Rough figures, taken from calculations and perturbed at random.

For migration of the Si$_\text{Al}$–Va$_\text{Al}$ pair in θ-aluminum(III) oxide (q = -2), the upper bound on the migration barrier in the (1 0 0) plane expected from approximate r²SCAN is about 3.25 eV.
The approximate r²SCAN functional places the segregation energy per defect for the C-doped Ru (21$\bar{3}$0) grain boundary (dopant at interstitial position 1, cell enlarged 2-fold) at about -1.71 eV.
The approximate r²SCAN data give the ΔE$_m$ ([1 $\bar{1}$ $\bar{1}$] direction) for migration of the N$_\text{O}$–Va$_\text{O}$ pair in garnet Y$_3$Al$_5$O$_{12}$ (q = -1) (remark: At the highest saddle the closed shell isn't the lowest electronic state) as about 3.16 eV.
If approximate LDA (VASP, on a learned potential's structure, mesh ang: 42) is used for the Ir Σ17(223) GB with H_i (site 2) + C_i (site 3) + N_Ir (loose site) + P_Ir (tight site), the resulting segregation energy per defect is about -1.73 eV.
If approximate r²SCAN is used for migration of the Ru$_\text{Co}$–Va$_\text{Co}$ pair in hcp cobalt metal, the resulting migration energy (E$_m$) for three-dimensional transport is 1.03 eV.
This section concerns a pair made of Ga-site Cd and Ga-site Zn (Cd$_\text{Ga}$–Zn$_\text{Ga}$) in zinc-blende gallium monophosphide, whose E$_c$ − ε(-1/0) in approximate HSE is 1.85 eV.
Estimated E$_{rel}$ (lowest found at r = 3.56 Å, q = +3, zero at the nearest pair) for a pair made of substitutional P and substitutional S (P$_\text{C}$–S$_\text{C}$) in diamond (carbon) (remark: P_C–S_C(+3) may not be converged) (approximate r²SCAN): about -2.0 eV.
